# Surrogate-model predictions

SrMg₂Sb₂(10-11)/CaSO₄(100) heterojunction by ML-r2SCAN+rVV10 with HSE06 band edges => valence offset (film less substrate) 5.24 eV